According to ML-r2SCAN+rVV10, CdClF in No. 129 has an incompressibility of 52 GPa.